Calculated results with some random noise added

ZrSiO4 [I41/amd], interstitial Mg atoms with charge +2, zircon-type / approximate r2SCAN / kinetic barrier to long-range diffusion (along [0 0 1]) 0.57 eV
wurtzite ZnO, F_O–V_O complex in the +1 charge state / approximate r2SCAN / migration barrier (within the (0 0 1) plane) 2.08 eV
TiO2 [P42/mnm], H on interstitial sites in the +1 charge state, rutile / approximate r2SCAN (remark: The test that the top is a first-order saddle didn't settle) / migration barrier (along [0 0 1]) 0.61 eV
InP, interstitial Al in the +3 charge state, zinc-blende / approximate HSE06 / migration barrier (in all three dimensions) 1.91 eV
α-quartz SiO2, 0 state of C(O) diffusing via V(O), unpaired electrons: 2 / approximate r2SCAN (remark: The r2SCAN search in the smaller supercell gave a path whose top lies 0.2 eV above this path's highest saddle in that same cell) / activation energy for migration (in all three dimensions) 5.16 eV
SnO [P4/nmm], migration of interstitial Au, tetragonal, charge +1 / approximate r2SCAN / hopping barrier for long-range diffusion (within the (0 0 1) plane) 0.8 eV
GaN, +1 state of interstitial K atoms, wurtzite / approximate r2SCAN / migration barrier (within the (0 0 1) plane) 0.18 eV
hexagonal lanthanum oxide, diffusion of interstitial vanadium, q = +5 / approximate r2SCAN (remark: The lowest form's or the saddle's largest moves, in the smaller cell and then in HSE06, add up to over 0.8 Å, so HSE06's value is less sure) / migration barrier within the (0 0 1) plane 1.06 eV
MgO [Fm-3m], zinc migration by the interstitial mechanism, rock-salt, charge 0 / approximate HSE06 / energy barrier for diffusion (excluding formation) (in all three dimensions) 0.72 eV
SrTiO3 [I4/mcm], Mn(i) carrying total charge +2, tetragonal, unpaired electrons: 3 / approximate HSE06 (remark: If the spin changes on the way, to 5 unpaired electrons, the barrier in r2SCAN in the smaller cell could be as low as 1.53 eV) / energy barrier for diffusion (excluding formation) (in all three dimensions) 2.07 eV
diamond, Al interstitial [+3] / approximate r2SCAN / migration barrier (in all three dimensions) 1.78 eV
Y3Al5O12 [Ia-3d], interstitial magnesium diffusion, garnet, charge +2 / approximate r2SCAN / migration barrier (in all three dimensions) 1.31 eV
LaAlO3, P_int in the -1 charge state, rhombohedral / approximate HSE06 (remark: r2SCAN's barrier changed by -0.32 eV from the smaller supercell to the larger, so it may not be converged in the cell's size) / migration barrier (in all three dimensions) 1.46 eV
Ni, Re_Ni-V_Ni pair, fcc / approximate r2SCAN / rate-limiting migration barrier (in all three dimensions) 1.88 eV
ZrO2 [P21/c], migration of interstitial W, monoclinic, charge +2 / approximate HSE06 / hopping barrier for long-range diffusion (along [1 0 1]) 3.44 eV